{"formula": "CsCaF3", "sg": "Pm-3m", "xc": "ML-HSE06 hybrid DFT", "estimated bandgap [eV]": 9.02}